formula & symmetry & system & theory & remark & result \\
\hline
CuInSn & I4/mmm & (100) surface & ML-RPBE & - & adsorption energy of H by RPBE 0.33 eV \\
monoclinic Ba$_2$SrTeO$_6$ & #12 & - & ML-r2SCAN and r2SCAN+rVV10 & - & electronic permittivity 3.61 \\
PrHg(110)/rhombohedral CuAlO$_2$(01$\bar{1}$2) Schottky contact & - & - & ML-r2SCAN+rVV10 with HSE06 band edges & this method failed a lab check; 4f levels left out & electron barrier 1.05 eV \\
K3Ho(PO4)2 & P21/m & - & ML-r2SCAN & - & formation energy -2.85 eV per atom \\
non-crystalline hafnium scandium silicon oxynitride (Hf$_{0.82}$Sc$_{0.11}$Si$_{0.07}$O$_{0.778}$N$_{0.778}$) & - & - & ML-r2SCAN+rVV10 & a learned potential made the glass & Young's modulus 162 GPa \\
Ca2Ni3Sn5 & Cmc21 & - & ML-r2SCAN & - & plasma frequency 3.36 eV \\
PbTi0.25Ge0.75O3/NaSbO3 on LaAlO3(001) & - & - & an ML model of a dielectric-dependent hybrid + SOC & this method failed a lab check & electron barrier from the first layer into the second -0.74 eV \\
non-crystalline Ag$_{0.59}$Al$_{0.22}$Te$_{0.19}$ & - & - & ML-r2SCAN with HSE06's shift & a learned potential made the glass; this method failed a lab check & estimated Tauc gap 1.58 eV \\